Surrogate-model predictions (not first-principles results)

With ML-HSE06 + SOC, we obtain for the AlAs1−xSbx (x = 0.375)/In0.25Ga0.75As0.25Sb0.75 heterojunction on InP(110) (remark: this method failed a lab check) a valence band offset Ev(AlAs0.625Sb0.375) − Ev(In0.25Ga0.75As0.25Sb0.75) of -0.90 eV. With ML-HSE06 + SOC, we obtain for the In0.25Ga0.75As0.4375P0.5625/Al0.375Ga0.625As0.125P0.875 heterojunction on GaAs(001) (remark: this method failed a lab check) a valence band offset Ev(In0.25Ga0.75As0.4375P0.5625) − Ev(Al0.375Ga0.625As0.125P0.875) of 0.24 eV. Calculations on the AlAs1−xPx (x = 0.25)/Si0.6875Ge0.1875Sn0.125 heterojunction on Al0.5625Ga0.4375P(001) with ML-HSE06 + SOC (remark: this method failed a lab check) yield a valence band offset Ev(AlAs0.75P0.25) − Ev(Si0.6875Ge0.1875Sn0.125) of -0.99 eV. Calculations on GaAs0.3125P0.6875/Zn0.8125Mg0.1875Se on GaAs(001) with ML-HSE06 + SOC (remark: this method failed a lab check) yield a valence band offset Ev(GaAs0.3125P0.6875) − Ev(Zn0.8125Mg0.1875Se) of 0.85 eV.